Machine-learning estimates, not calculations

With surrogate HSE06, we obtain for a complex of lithium on the hafnium site and tantalum at a hafnium site in monoclinic HfO2 a binding energy (positive if they attract) (Li_Hf(-1) + Ta_Hf(+1) → Li_Hf–Ta_Hf(0)) of 0.43 eV.